Surrogate-model predictions

formula  theory  remark  work of separation [J/m²]
fcc Au(111)/hexagonal NiSb(101̄1)  estimated r²SCAN+rVV10  -  2.2
trigonal CaMg₂Sb₂(0001)/tetragonal Sr₂TiO₄(001)  estimated r²SCAN+rVV10  -  1.2
orthorhombic ScGe(001)/tetragonal Mn₂Au(110)  estimated r²SCAN+rVV10  -  2.1
antiperovskite Ti₃InN(100)/orthorhombic BiInO₃(110)  estimated r²SCAN+rVV10  this method failed a lab check: work of separation  2.3
orthorhombic ZrSi(010)/tetragonal CaMoO₄(001)  estimated r²SCAN+rVV10  this method failed a lab check: work of separation  1.1
α-Pt₂Si(112)/tetragonal MoO₂(101)  estimated r²SCAN+rVV10  -  1.8
Im-3m Nb(100) on Fm-3m Co2MnSi(111)  estimated r²SCAN+rVV10  -  4.9
hexagonal Nb₃S₄(112̄0)/orthorhombic Ag₃PSe₄(010)  estimated r²SCAN+rVV10  this method failed a lab check: work of separation  0.5
cubic CrN(100)/tetragonal Ba₃In₂O₆(001)  estimated r²SCAN+rVV10  -  1.4
Im-3m Nb(110) on R32 Ni3S2(10-11)  estimated r²SCAN+rVV10  -  3.5
Pm-3m ErMg(110) on P6/mmm LaCu2(10-11)  estimated r²SCAN+rVV10  -  2.1
Fd-3m PrMg2(111) on I-42d CuAlTe2(103)  estimated r²SCAN+rVV10  this method failed a lab check: work of separation  1.8
cubic TaC(100)/cubic Li₂AgSb(110)  estimated r²SCAN+rVV10  this method failed a lab check: work of separation  1.2
Pb(111) on N-ended Ta2N(−12−11) (ε-Fe2N structure)  estimated r²SCAN+rVV10  this method has passed no lab check, and failed one on pairs that react  1.5
cubic SiC₂N₄(111)/cubic Na₂Se(111)  estimated r²SCAN+rVV10  -  0.9
cubic HfN(100)/cubic ScAl₃(100)  estimated r²SCAN+rVV10  -  1.9
P63/mcm Hf5Al3N(10-10) on Cc Cu2SiSe3(010)  estimated r²SCAN+rVV10  this method failed a lab check: work of separation  2.1
Fm-3m Rb2TeCl6(111) on R-3m NiCl2(0001)  estimated r²SCAN+rVV10  -  0.2
hexagonal ScTe(101̄3)/cubic Li₂S(111)  estimated r²SCAN+rVV10  this method failed a lab check: work of separation  0.7
Pnma Co2Si(100) on R-3m Bi2Se3(0001)  estimated r²SCAN+rVV10  this method failed a lab check: work of separation  1.9
cubic VH₂(110)/tetragonal SnO(001)  estimated r²SCAN+rVV10  this method failed a lab check: work of separation  0.7
TiSi₂(001) (Fddd)/hexagonal WS₂(0001)  estimated r²SCAN+rVV10  this method failed a lab check: work of separation  0.6
tetragonal CuAl₂(101)/bcc Cr(100)  estimated r²SCAN+rVV10  -  3.1
orthorhombic Cu₂SnTe₃(010)/perovskite LaLuO₃(001)  estimated r²SCAN+rVV10  this method failed a lab check: work of separation  1
hexagonal La(0001)/hexagonal CdS(112̄0)  estimated r²SCAN+rVV10  this method failed a lab check: work of separation  1.9
hexagonal TiSe(101̄0)/CsCl-type SmRh(110)  estimated r²SCAN+rVV10  -  1.9
Hf(0001) coating on NbC(001)  estimated r²SCAN+rVV10  this method has passed no lab check, and failed one on pairs that react  3.6
R-3m CsICl2(11-20) on Immm Sr2PdO3(001)  estimated r²SCAN+rVV10  -  0.4
Pm-3m NdB6(111) on P63/mmc Cr2AlC(0001)  estimated r²SCAN+rVV10  -  4.1
B2 YAg(100)/tetragonal Sr₂TiO₄(001)  estimated r²SCAN+rVV10  this method failed a lab check: work of separation  1.6
Cmcm YSi(001) on Pm-3m TlBr(110)  estimated r²SCAN+rVV10  this method failed a lab check: work of separation  0.9
P63/mmc NbSe2(0001) on Fd-3m LaRu2(111)  estimated r²SCAN+rVV10  -  2.1